Machine-learning estimates, not calculations

Calculations on a Mo2N(101) (I4_1/amd)/KAlF4(102) (P4/mbm) stack with ML-predicted r²SCAN+rVV10 (remark: this method failed a lab check: work of separation) yield a work of interfacial separation of 0.57 J/m².
Calculations on Cmmm BiTi8O7(010) on Pm-3m LaB6(111) with ML-predicted r²SCAN+rVV10 yield a work of interfacial separation of 1.13 J/m².
With ML-predicted r²SCAN+rVV10, we obtain for Fm-3m Co2MnGa(100) on I-42d AgAlSe2(101) (remark: this method failed a lab check: work of separation) a work of interfacial separation of 1.94 J/m².
Calculations on a Pd3Te2(110) (Cmcm)/NaCl(100) (Fm-3m) stack with ML-predicted r²SCAN+rVV10 (remark: this method failed a lab check: work of separation) yield a work of interfacial separation of 0.2 J/m².
Calculations on I4/m Ta4N5(001) on R-3m B(01-12) with ML-predicted r²SCAN+rVV10 (remark: this method failed a lab check: work of separation) yield a work of interfacial separation of 3 J/m².
With ML-predicted r²SCAN+rVV10, we obtain for a Ge(100) (Fd-3m)/NaYS2(0001) (R-3m) stack a work of interfacial separation of 0.41 J/m².
With ML-predicted r²SCAN+rVV10, we obtain for a Rh(111) (Fm-3m)/Ti5Al2C3(0001) (R-3m) stack a work of interfacial separation of 5.97 J/m².
Calculations on TiN(001) on B-ended VB2(0001) (aluminium diboride structure) with ML-predicted r²SCAN+rVV10 (remark: this method has passed no lab check, and failed one on pairs that react) yield a work of separation (WoS) of 2.61 J/m².
With ML-predicted r²SCAN+rVV10, we obtain for a TaIr3(100) (Pm-3m)/FeAs2(010) (Pnnm) stack (remark: this method failed a lab check: work of separation) a work of interfacial separation of 3.37 J/m².
With ML-predicted r²SCAN+rVV10, we obtain for an Ir(111) (Fm-3m)/LaMg3(111) (Fm-3m) stack a work of interfacial separation of 4.15 J/m².
Calculations on a LiPd(10-10) (P-6m2)/Pt2Si(100) (I4/mmm) stack with ML-predicted r²SCAN+rVV10 yield a work of interfacial separation of 3.14 J/m².
Calculations on a LaSe(100) (Fm-3m)/TaN(10-10) (P-6m2) stack with ML-predicted r²SCAN+rVV10 yield a work of interfacial separation of 2 J/m².
Calculations on an Ag(110) (Fm-3m)/K2S(110) (Fm-3m) stack with ML-predicted r²SCAN+rVV10 (remark: this method failed a lab check: work of separation) yield a work of interfacial separation of 0.74 J/m².
With ML-predicted r²SCAN+rVV10, we obtain for a FeP2(101) (Pnnm)/BaMoO4(001) (I4_1/a) stack a work of interfacial separation of 0.74 J/m².
With ML-predicted r²SCAN+rVV10, we obtain for a Sr2Ge(001) (Pnma)/AgAlS2(110) (I-42d) stack a work of interfacial separation of 1.16 J/m².
Calculations on P4/mmm TaRu(101) on Fm-3m YB12(110) with ML-predicted r²SCAN+rVV10 yield a work of interfacial separation of 5.16 J/m².
Calculations on P42/mnm RuO2(101) on C2/c SrAl4O7(100) with ML-predicted r²SCAN+rVV10 (remark: this method failed a lab check: work of separation) yield a work of interfacial separation of 0.94 J/m².
With ML-predicted r²SCAN+rVV10, we obtain for a Ta2N(0001) (P-31m)/YbIn(111) (Pm-3m) stack a work of interfacial separation of 2.97 J/m².
Calculations on Pnnm CuSe2(010) on Pnma Sr3SiO(100) with ML-predicted r²SCAN+rVV10 (remark: this method failed a lab check: work of separation) yield a work of interfacial separation of 2.18 J/m².
Calculations on a ScPt(110) (Pm-3m)/SrTiO3(110) (Pm-3m) stack with ML-predicted r²SCAN+rVV10 (remark: this method failed a lab check: work of separation) yield a work of interfacial separation of 1.78 J/m².
Calculations on a FeNi3(110) (Pm-3m)/Ag(100) (Fm-3m) stack with ML-predicted r²SCAN+rVV10 yield a work of interfacial separation of 2.68 J/m².
Calculations on a ZrPtGe(001) (Pnma)/NaErS2(10-14) (R-3m) stack with ML-predicted r²SCAN+rVV10 (remark: this method failed a lab check: work of separation) yield a work of interfacial separation of 1.14 J/m².
With ML-predicted r²SCAN+rVV10, we obtain for an AgGaSe2(110) (I-42d)/CuInS2(101) (I-42d) stack a work of interfacial separation of 0.44 J/m².
Calculations on a PtSi(100) (Pnma)/Os(0001) (P6_3/mmc) stack with ML-predicted r²SCAN+rVV10 yield a work of interfacial separation of 4.06 J/m².